Estimates for ideal, clean interfaces

{"compound": "P63/mmc PdTe(10-11) on R-3m AgScO2(01-12)", "method": "ML-r2SCAN+rVV10", "remark": "this method failed a lab check: work of separation", "work of separation [J m⁻²]": 0.61}
{"compound": "platinum (111) on niobium monoboride (010)", "method": "ML-r2SCAN+rVV10", "remark": "this method has passed no lab check, and failed one on pairs that react", "work of separation [J m⁻²]": 5.46}
{"compound": "face-centered cubic platinum (100)/cubic magnesium ditelluride (100) junction", "method": "ML-r2SCAN+rVV10", "remark": "this method failed a lab check: work of separation", "work of separation [J m⁻²]": 2.38}
{"compound": "tetragonal NbRu (101)/hexagonal scandium oxysulfide (0001) junction", "method": "ML-r2SCAN+rVV10", "remark": "this method failed a lab check: work of separation", "work of separation [J m⁻²]": 1.88}
{"compound": "Cmcm Pd3S(111) on P63/mmc Sr(10-11)", "method": "ML-r2SCAN+rVV10", "work of separation [J m⁻²]": 2.64}
{"compound": "NaCl-type holmium monosulfide (100)/tetragonal silver indium selenide (103) junction", "method": "ML-r2SCAN+rVV10", "remark": "this method failed a lab check: work of separation", "work of separation [J m⁻²]": 1.07}
{"compound": "rhombohedral PtTe (0001)/cubic scandium trialuminide (110) junction", "method": "ML-r2SCAN+rVV10", "work of separation [J m⁻²]": 1.34}
{"compound": "Cmcm ScGe2(021) on P63/m Si3N4(10-10)", "method": "ML-r2SCAN+rVV10", "remark": "this method failed a lab check: work of separation", "work of separation [J m⁻²]": 1.9}
{"compound": "orthorhombic Gd₃NbO₇ (100)/orthorhombic yttrium fluoride (010) junction", "method": "ML-r2SCAN+rVV10", "work of separation [J m⁻²]": 1.38}
{"compound": "cubic LaCd (100)/tetragonal tin(IV) fluoride (001) junction", "method": "ML-r2SCAN+rVV10", "remark": "this method failed a lab check: work of separation", "work of separation [J m⁻²]": 4.83}
{"compound": "face-centered cubic nickel (111)/WC-type zirconium monotelluride (101̄0) junction", "method": "ML-r2SCAN+rVV10", "work of separation [J m⁻²]": 1.73}
{"compound": "tetragonal magnesium hydride (110)/tetragonal CdZnTe₂ (100) [zincblende (110)] junction", "method": "ML-r2SCAN+rVV10", "work of separation [J m⁻²]": 0.69}
{"compound": "hexagonal Ti₃Se₄ (101̄0)/orthorhombic lead(II) oxide (100) junction", "method": "ML-r2SCAN+rVV10", "remark": "this method failed a lab check: work of separation", "work of separation [J m⁻²]": 0.79}
{"compound": "body-centered cubic vanadium (110)/antifluorite sodium telluride (111) junction", "method": "ML-r2SCAN+rVV10", "remark": "this method failed a lab check: work of separation", "work of separation [J m⁻²]": 0.69}
{"compound": "titanium (0001) on β-silicon nitride-structured silicon nitride (101̄0)", "method": "ML-r2SCAN+rVV10", "remark": "this method failed its lab check", "work of separation [J m⁻²]": 3.96}
{"compound": "ε-Ni₃N (101̄1)/face-centered cubic lead (110) junction", "method": "ML-r2SCAN+rVV10", "work of separation [J m⁻²]": 2.65}
{"compound": "vanadium (110) on O-ended PdCoO₂ (0001)", "method": "ML-r2SCAN+rVV10", "remark": "this method has passed no lab check, and failed one on pairs that react", "work of separation [J m⁻²]": 6.38}
{"compound": "cubic LuMg (110)/face-centered cubic silver (111) junction", "method": "ML-r2SCAN+rVV10", "work of separation [J m⁻²]": 2.43}
{"compound": "Fm-3m Na2S(111) on F-43m ZnSe(110)", "method": "ML-r2SCAN+rVV10", "work of separation [J m⁻²]": 0.3}
{"compound": "Mn5Si3-type Y₅Si₃ (0001)/hexagonal LaCu₂ (0001) junction", "method": "ML-r2SCAN+rVV10", "work of separation [J m⁻²]": 2.7}
{"compound": "trigonal MgO₂H₂ (0001)/4H-CdBr₂ (0001) [4H polytype] junction", "method": "ML-r2SCAN+rVV10", "work of separation [J m⁻²]": 0.21}
{"compound": "cubic SrTl (111)/orthorhombic gadolinium scandate (110) junction", "method": "ML-r2SCAN+rVV10", "remark": "this method failed a lab check: work of separation", "work of separation [J m⁻²]": 1.34}
{"compound": "tetragonal titanium hydride (101)/hexagonal Mo₂GaC (0001) junction", "method": "ML-r2SCAN+rVV10", "work of separation [J m⁻²]": 4.33}
{"compound": "monoclinic Ta₆S (001)/TiAl3-type NbGa₃ (101) junction", "method": "ML-r2SCAN+rVV10", "work of separation [J m⁻²]": 4.69}
{"compound": "cubic germanium (111)/orthorhombic Ag₂BaSnS₄ (100) junction", "method": "ML-r2SCAN+rVV10", "work of separation [J m⁻²]": 1.18}
{"compound": "Im-3m W(110) on R-3c InF3(10-14)", "method": "ML-r2SCAN+rVV10", "remark": "this method failed a lab check: work of separation", "work of separation [J m⁻²]": 2.04}
{"compound": "Pm-3m SmRh(110) on P63/mmc Cr2AlC(0001)", "method": "ML-r2SCAN+rVV10", "work of separation [J m⁻²]": 3.76}
{"compound": "yttrium (0001) on magnesium diboride (101̄1)", "method": "ML-r2SCAN+rVV10", "remark": "this method has passed no lab check, and failed one on pairs that react", "work of separation [J m⁻²]": 2.79}
{"compound": "cubic Nb₃Pt (100)/trigonal Ti₃O (101̄1) junction", "method": "ML-r2SCAN+rVV10", "work of separation [J m⁻²]": 4.43}
{"compound": "α-Al (110)/β-Co (110) junction", "method": "ML-r2SCAN+rVV10", "work of separation [J m⁻²]": 4.2}
{"compound": "hexagonal niobium nitride (101̄0)/rhombohedral copper aluminum oxide (011̄2) junction", "method": "ML-r2SCAN+rVV10", "remark": "this method failed a lab check: work of separation", "work of separation [J m⁻²]": 1.96}
{"compound": "tetragonal chromium dioxide (101)/hexagonal praseodymium bromide (101̄0) junction", "method": "ML-r2SCAN+rVV10", "remark": "this method failed a lab check: work of separation", "work of separation [J m⁻²]": 0.64}